formula, symmetry, system, functional, remark, result
SrTiN2, "P4/nmm, No. 129", sulfur-on-nitrogen substitution, ML-r2SCAN with HSE06 band edges, further charges may be stable, transition level above valence band (+1/0) 2.0 eV
InGaP (In content 12.5%)/In0.25Ga0.75As0.5Sb0.5 heterojunction on a (110) InP substrate, -, -, ML-HSE06+SOC, this method failed a lab check, electron barrier from the first layer into the second 0.1 eV
Na2SrU2O7, I4/mmm, -, ML-hybrid DFT (HSE06), -, electronic permittivity 3.6
ZrO2-Ta2O5-Ga2O3 glass (molar ratio 59.2:24.6:16.2), -, -, ML-r2SCAN+rVV10, a learned potential made the glass, Young's modulus 112 GPa
SrO, "Fm-3m, No. 225", "Sr_i diffusion, ion charge: 2, path: the easiest", ML-HSE06 on a learned potential's paths, -, migration barrier 0.5 eV
Sr8BiSb3Se2, "C2, No. 5", -, ML-r2SCAN+rVV10, -, formation energy -1.5 eV per atom
La4Zn4Bi8Sb, "P-6, No. 174", -, ML-r2SCAN+rVV10, -, predicted band gap 0.0 eV
Rb2HPO3, Pnma, -, ML-hybrid DFT (HSE06), -, predicted band gap 6.7 eV